Ti16ZnCr2Ir2RhC16 in P4/mmm
functional: ML-r2SCAN
bulk modulus: 247 GPa

DyMoC2 in Pnma, orthorhombic
functional: ML-r2SCAN
bulk modulus: 210 GPa